Output of a DFT surrogate (not calculations):

Compound & Symmetry & Theory & Hydrostatic bulk modulus [GPa] \\
\hline
SrMnSi & P4/nmm & ML-r2SCAN meta-GGA & 42 \\